crystal, space group, method, maximum phonon gap width Δω_max [cm-1]
tetragonal Be1 Ga2 Te4, "I4̄2m, #121", ML-r2SCAN+rVV10, 183
rhombohedral As1 In1 P1 Sc1, "R3m, #160", ML-r2SCAN+rVV10, 17
tetragonal Na1 Rb1 Te1, "P4/nmm, #129", ML-r2SCAN+rVV10, 14
rhombohedral Bi2 Cd1 Cl12 K4, "R3̄, #148", ML-r2SCAN+rVV10, 25
RbGaGe4Se10, P-1, ML-r2SCAN+rVV10, 38
ScSr3, Pmmm, ML-DFT-r2SCAN, 12
monoclinic H4 O4 Rb2 Si8, "Cm, #8", ML-r2SCAN+rVV10, 1195
tetragonal Mo1 O5 Te2, "P4₂/nbc, #133", ML-r2SCAN+U, 50
hexagonal As1 Pd1 Zr1, "P6̄2m, #189", ML-DFT-r2SCAN, 8
orthorhombic cadmium sulfite, "Pnma, #62", ML-DFT-r2SCAN, 226
hexagonal As3 La1 Mg3, "P6₃/mmc, #194", ML-DFT-r2SCAN, 11
BiOCl, Pnma, ML-r2SCAN+rVV10, 35
Ca2Ir3Ge, Pnna, ML-DFT-r2SCAN, 9
monoclinic ordered K₀.₇₅Li₀.₂₅GeN, "Cm, #8", ML-DFT-r2SCAN, 115
monoclinic Cr1 Ir1 O8 Te2, "P2/c, #13", ML-r2SCAN+U, 29
rhombohedral As2 Ru3 Ta2, "R3m, #160", ML-DFT-r2SCAN, 0
monoclinic Ag3 Li4 N8 Na1 O16, "C2, #5", ML-DFT-r2SCAN, 445
cubic Cr2 Ga20 La1, "Fd3̄m, #227", ML-DFT-r2SCAN, 10
orthorhombic Ge1 Rh2, "Pnma, #62", ML-DFT-r2SCAN, 2
orthorhombic Cd1 Cl1 H2 N1, "Pmma, #51", ML-r2SCAN+rVV10, 2093
monoclinic Ba1 In2 Ra4 S6 Se2, "P2₁, #4", ML-r2SCAN+rVV10, 39
monoclinic Bi2 Ca2 Mg2 O5 Rh2 S5, "P2₁/c, #14", ML-DFT-r2SCAN, 13
triclinic copper(II) hexafluorozirconate, "P1̄, #2", ML-DFT-r2SCAN, 35
monoclinic Ge1 O3 Tl2, "C2/m, #12", ML-r2SCAN+rVV10, 136